Estimated by a model fitted to DFT

Compound & Space group & Case & Functional & Result \\
\hline
rutile GeO2 & - & Mo on interstitial sites in charge state +2 & ML-estimated r2SCAN & rate-limiting migration barrier 1.43 eV \\
ZrO2 & P42/nmc & interstitial W atom in charge state +3, tetragonal & ML-predicted r2SCAN & kinetic barrier to long-range diffusion 2.18 eV \\